Surrogate-model predictions

- Cu(001)/orthorhombic perovskite-type NaTaO3(010) stack: ML-predicted r2SCAN+rVV10 (remark: this method failed a lab check: a work of adhesion's change between two substrates) separation work 0.66 J/m^2
- TiSi2(010) (Cmcm) deposited on CdUO4(010) (Cmmm): ML-predicted r2SCAN+rVV10 (remark: this method failed a lab check: work of separation) ideal work of separation (W_sep) 2.09 J/m^2
- Y(0001)/niobium monoxide-type NbO(110) stack: ML-predicted r2SCAN+rVV10 (remark: this method has passed no lab check, and failed one on pairs that react) separation work 3.29 J/m^2
- V3B2(100) (P4/mbm) deposited on SrAl4O7(100) (C2/c): ML-predicted r2SCAN+rVV10 (remark: this method failed a lab check: work of separation) ideal work of separation (W_sep) 1.81 J/m^2
- RuSi(110) (P2_13) deposited on CaTe(100) (Fm-3m): ML-predicted r2SCAN+rVV10 ideal work of separation (W_sep) 0.94 J/m^2
- R-3m SrNiF6(10-10) on P63mc GaN(0001)A: ML-predicted r2SCAN+rVV10 ideal work of separation (W_sep) 1.52 J/m^2
- NbPd3(112) (I4/mmm) deposited on MoO2(100) (P4_2/mnm): ML-predicted r2SCAN+rVV10 ideal work of separation (W_sep) 2.28 J/m^2
- Sn(110) (I4_1/amd) deposited on TiRe(110) (Pm-3m): ML-predicted r2SCAN+rVV10 ideal work of separation (W_sep) 3.29 J/m^2
- W(110) (Im-3m) deposited on Fe(111) (Im-3m): ML-predicted r2SCAN+rVV10 ideal work of separation (W_sep) 4.75 J/m^2
- Ag(111) on Sr-ended SrMoO3(001) (cubic perovskite structure): ML-predicted r2SCAN+rVV10 (remark: this method has passed no lab check, and failed one on pairs that react) separation work 1.06 J/m^2
- Fm-3m VH2(110) on P63/m Nb3S4(10-10): ML-predicted r2SCAN+rVV10 ideal work of separation (W_sep) 1.8 J/m^2
- SrHfO3(010) (Pnma) deposited on Cu2ZnSnSe4(100) (I-4): ML-predicted r2SCAN+rVV10 ideal work of separation (W_sep) 0.51 J/m^2
- Fm-3m Co2FeAl(111) on Pm-3m PrMg(111): ML-predicted r2SCAN+rVV10 ideal work of separation (W_sep) 3.22 J/m^2
- P21/m ZrTe3(001) on Fm-3m Al(100): ML-predicted r2SCAN+rVV10 ideal work of separation (W_sep) 0.61 J/m^2
- SmRh(110) (Pm-3m) deposited on YbSi2(10-11) (P6/mmm): ML-predicted r2SCAN+rVV10 ideal work of separation (W_sep) 2.36 J/m^2
- Ti2GaC(0001) (P6_3/mmc) deposited on Sb2Te3(0001) (R-3m): ML-predicted r2SCAN+rVV10 (remark: this method failed a lab check: work of separation) ideal work of separation (W_sep) 2.36 J/m^2
- YGa2(11-20) (P6/mmm) deposited on LaOF(100) (P4/nmm): ML-predicted r2SCAN+rVV10 (remark: this method failed a lab check: work of separation) ideal work of separation (W_sep) 1.02 J/m^2
- Fm-3m YN(100) on R-3c Al2O3(0001): ML-predicted r2SCAN+rVV10 ideal work of separation (W_sep) 1.88 J/m^2
- C(0001) (P6_3/mmc) deposited on SiO2(101) (I-42d): ML-predicted r2SCAN+rVV10 (remark: this method failed a lab check: work of separation) ideal work of separation (W_sep) 0.2 J/m^2
- Al3Sc(111) on KBr(110) (rock salt structure): ML-predicted r2SCAN+rVV10 (remark: this method failed a lab check: a work of adhesion's change between two substrates) separation work 0.39 J/m^2
- Cmcm TiSi2(010) on Pm-3m RuAl(110): ML-predicted r2SCAN+rVV10 ideal work of separation (W_sep) 4.4 J/m^2
- Mo2N(001) (I4_1/amd) deposited on PtAl(100) (P2_13): ML-predicted r2SCAN+rVV10 ideal work of separation (W_sep) 2.79 J/m^2
- TiIr3(111) (Pm-3m) deposited on TiAl(001) (P4/mmm): ML-predicted r2SCAN+rVV10 ideal work of separation (W_sep) 5.72 J/m^2
- P4mm BaTiO3(110) on Pm-3m KZnF3(110): ML-predicted r2SCAN+rVV10 ideal work of separation (W_sep) 2.23 J/m^2